Estimates for ideal, clean interfaces

Q: What does estimated r2SCAN+rVV10 give for tetragonal MnAl (001) on a tetragonal YB4 (001) substrate?
A: The work of separation (WoS) is 4.2 J m⁻².

Task: estimate the estimated r2SCAN+rVV10 result for quartz-type AlAsO4 (0001) on a trigonal Ho2O2Se (0001) substrate.
Answer: work of separation (WoS) 1.5 J m⁻²

Q: What does estimated r2SCAN+rVV10 give for B1 MgO (100) on a wurtzite-stannite Cu2HgSiSe4 (110) substrate?
A: The work of separation (WoS) is 0.3 J m⁻².

Q: What does estimated r2SCAN+rVV10 give for P63/mmc Ho(10-10) on Amm2 BaTiO3(100) (remark: this method failed a lab check: work of separation)?
A: The work of separation (WoS) is 2.9 J m⁻².

Q: What does estimated r2SCAN+rVV10 give for TiN (001)/WO2 (100) (remark: this method has passed no lab check, and failed one on pairs that react)?
A: The interfacial cleavage energy is 1.7 J m⁻².

Task: estimate the estimated r2SCAN+rVV10 result for bcc Cr (110) on a cubic MgAu (110) substrate.
Answer: work of separation (WoS) 3.1 J m⁻²

Task: estimate the estimated r2SCAN+rVV10 result for rhombohedral PdCoO2 (01-12) on an orthorhombic RbO (011) substrate (remark: this method failed a lab check: work of separation).
Answer: work of separation (WoS) 0.5 J m⁻²

Task: estimate the estimated r2SCAN+rVV10 result for Ce (001)/OsB2 (210) (remark: this method has passed no lab check, and failed one on pairs that react).
Answer: interfacial cleavage energy 3.8 J m⁻²

Q: What does estimated r2SCAN+rVV10 give for trirutile ZnSb2O6 (100) on an orthorhombic Si2N2O (010) substrate?
A: The work of separation (WoS) is 3.2 J m⁻².

Task: estimate the estimated r2SCAN+rVV10 result for Mg (0001)/LaScO3 (010) (remark: this method failed a lab check: a work of adhesion's change between two substrates).
Answer: interfacial cleavage energy 1.5 J m⁻²

Task: estimate the estimated r2SCAN+rVV10 result for C2/m Ga4GeO8(001) on R-3c AlF3(01-12).
Answer: work of separation (WoS) 0.9 J m⁻²

Q: What does estimated r2SCAN+rVV10 give for body-centered cubic Mo (100) on a full-Heusler Co2FeGa (100) substrate?
A: The work of separation (WoS) is 5.1 J m⁻².

Task: estimate the estimated r2SCAN+rVV10 result for P63/mmc La(0001) on I-42d ZnGeP2(110) (remark: this method failed a lab check: work of separation).
Answer: work of separation (WoS) 2.4 J m⁻²

Task: estimate the estimated r2SCAN+rVV10 result for orthorhombic CoGe2 (110) on a rhombohedral RbDyO2 (10-14) substrate (remark: this method failed a lab check: work of separation).
Answer: work of separation (WoS) 1 J m⁻²

Q: What does estimated r2SCAN+rVV10 give for orthorhombic Cu2SnTe3 (101) on a rhombohedral Bi3Se4 (0001) substrate?
A: The work of separation (WoS) is 0.5 J m⁻².

Task: estimate the estimated r2SCAN+rVV10 result for P42/mnm MoO2(101) on Fd-3m Mg2GeO4(111) (remark: this method failed a lab check: work of separation).
Answer: work of separation (WoS) 3 J m⁻²

Task: estimate the estimated r2SCAN+rVV10 result for Mn5Si3-type Y5Si3 (10-10) on a tetragonal Mo2N (001) substrate.
Answer: work of separation (WoS) 3.1 J m⁻²

Q: What does estimated r2SCAN+rVV10 give for Pm-3m HoRh(110) on P-3m1 NiTe2(0001)?
A: The work of separation (WoS) is 2 J m⁻².

Task: estimate the estimated r2SCAN+rVV10 result for cubic YSe (100) on a cubic KBr (100) substrate (remark: this method failed a lab check: work of separation).
Answer: work of separation (WoS) 0.3 J m⁻²

Q: What does estimated r2SCAN+rVV10 give for Im-3m V(100) on R3m Sb2TeSe2(0001) (remark: this method failed a lab check: work of separation)?
A: The work of separation (WoS) is 2.4 J m⁻².

Task: estimate the estimated r2SCAN+rVV10 result for trigonal Zr5Te6 (11-20) on a cubic SrZrO3 (110) substrate (remark: this method failed a lab check: work of separation).
Answer: work of separation (WoS) 1.7 J m⁻²

Q: What does estimated r2SCAN+rVV10 give for Ta (110)/Li2SiO3 (100) (remark: this method failed a lab check: a work of adhesion's change between two substrates)?
A: The interfacial cleavage energy is 0.8 J m⁻².

Q: What does estimated r2SCAN+rVV10 give for Fm-3m CdF2(110) on Pnma LaCrO3(100)?
A: The work of separation (WoS) is 1.8 J m⁻².

Task: estimate the estimated r2SCAN+rVV10 result for hexagonal LaGa2 (0001) on a B2 NdZn (100) substrate.
Answer: work of separation (WoS) 2.5 J m⁻²

Q: What does estimated r2SCAN+rVV10 give for Cmcm LaRh(010) on Pm-3m YbHg(100)?
A: The work of separation (WoS) is 1.7 J m⁻².

Task: estimate the estimated r2SCAN+rVV10 result for rhombohedral NaNO3 (0001) on a rhombohedral ZnTiO3 (0001) substrate.
Answer: work of separation (WoS) 0.4 J m⁻²

Q: What does estimated r2SCAN+rVV10 give for face-centered cubic Al (100) on a L12-ordered CuAu3 (110) substrate?
A: The work of separation (WoS) is 2.9 J m⁻².

Q: What does estimated r2SCAN+rVV10 give for C15 PrPt2 (110) on a tetragonal Cr5B3 (001) substrate?
A: The work of separation (WoS) is 4.2 J m⁻².

Q: What does estimated r2SCAN+rVV10 give for P-62m Pd2Ge(11-21) on Pm-3m YbPd(111)?
A: The work of separation (WoS) is 2.7 J m⁻².

Q: What does estimated r2SCAN+rVV10 give for hexagonal C (0001) on an orthorhombic In4Te3 (010) substrate (remark: this method failed a lab check: work of separation)?
A: The work of separation (WoS) is 0.2 J m⁻².

Q: What does estimated r2SCAN+rVV10 give for R-3m Bi(0001) on I4/mmm Pt2Si(101)?
A: The work of separation (WoS) is 1.2 J m⁻².

Q: What does estimated r2SCAN+rVV10 give for Pb (001)/Ta-terminated tungsten carbide-structured TaN (0001) (remark: this method has passed no lab check, and failed one on pairs that react)?
A: The interfacial cleavage energy is 2.7 J m⁻².